Estimates, from a fitted model

Table. ML-estimated longitudinal sound speed [m/s].
TaAs₀.₃N₀.₇O, 5958
RhSbTi, 5255
SrNi₂P₁.₁Ge₀.₉, 4924
CSV₂, 7659
BaNi2As1.6P0.4, 4131
SrGeSb2, 3317
As₅Eu₃O₁₂, 4108
cubic CeMo₂ (#227), 4275
Cu₀.₁Ag₀.₉InTe₂, 3211
Ga₀.₀₃Cu₂Si₀.₉₇Se₃, 4064
PtSbZr, 4239
Ag₃C₁₂Mg₃N₁₁, 4540
GaAs0.99N0.01, 4967
K0.61Sr0.39Fe2As2, 4127
AlGeTe₃, 3005
cubic Ni₂SSb₂Zn (#216), 4670
CuCd₀.₉₂Mg₀.₀₈InSe₃, 3820
O₄Y₂Zn, 6447
AgS₂Sm, 4057
As₇Er₂Zr₁₂, 5279
Cs₀.₈Sc₀.₂, 1664
Sr(HO)2, 4341
Fe₀.₀₇Ag₀.₉₃PbTe₂, 2794
BiBr₆H₈S₂, 2408